Properties predicted by machine learning for materials that may not exist (not first-principles results).

Crystal; Space group; Theory; Highest polar longitudinal frequency [cm-1]
Ga₇Te₁₀; R32, No. 155; ML-r²SCAN+rVV10 and r²SCAN; 245
SnSi23O48; C2; ML-r²SCAN; 1325
Sr2ScO3I; P4/nmm; ML-r²SCAN+rVV10 and r²SCAN; 695
MnCr₂WO₈; Cmmm, No. 65; ML-r²SCAN+U and HSE06; 836
BaRa₄Ca₃Cd₄As₈; Cm, No. 8; ML-r²SCAN+rVV10 and r²SCAN; 224
Ba5Hg5Ge5S12O8; P-1; ML-r²SCAN+rVV10 and r²SCAN; 785
Fr2SiTe3; C2/m; ML-r²SCAN+rVV10 and r²SCAN; 388
Ca₇Mg₄Si₂N₁₀; Cm, No. 8; ML-r²SCAN; 899
beryllium diphosphide (BeP₂); P4₃2₁2, No. 96; ML-r²SCAN; 641
TiBe₁₅Si₁₆As₃₂; I4̄, No. 82; ML-r²SCAN and r²SCAN+rVV10; 550
CsTeSe₃; P2₁/c, No. 14; ML-r²SCAN and r²SCAN+rVV10; 236
NaMg₂InS₄; I4̄2m, No. 121; ML-r²SCAN; 399
AgAuO2; R-3m; ML-r²SCAN+U and HSE06; 666
GeW(VO4)2; P21/m; ML-r²SCAN+U and HSE06; 864
cesium hydroselenide (CsSeH); P2₁/m, No. 11; ML-r²SCAN and r²SCAN+rVV10; 2045
AlC4N2H4Cl3; C2/c; ML-r²SCAN+rVV10 and r²SCAN; 3220
AgZn₂GaSe₄; I4̄2m, No. 121; ML-r²SCAN and r²SCAN+rVV10; 265
Sr2Sn; Pnma; ML-r²SCAN; 146
Ca2MgAs2; Cmc21; ML-r²SCAN+rVV10 and r²SCAN; 332
CsRbHf₂O₅; C2/m, No. 12; ML-r²SCAN and HSE06; 791
Ni₂Ge₃O₈; R3̄m, No. 166; ML-r²SCAN+U and HSE06; 780
AmCoSeO6; P-31c; ML-r²SCAN+U and HSE06; 738
Na₂PdSe₂; Pnna, No. 52; ML-r²SCAN+rVV10 and r²SCAN; 249
La2Cr6Cd3Se12S3; C2/m; ML-r²SCAN and PBEsol+U; 329